Machine-learning estimates, not calculations

HfO2(210) [Pca21] grown on ZnO(11-20) [P63mc] was studied in estimated r2SCAN+rVV10, where its work per unit area to separate the interface into two free surfaces equals 1.59 J m⁻².
Fm-3m Yb(111) on F-43m GaP(110) was studied in estimated r2SCAN+rVV10 (remark: this method failed a lab check: work of separation), where its work per unit area to separate the interface into two free surfaces equals 1.69 J m⁻².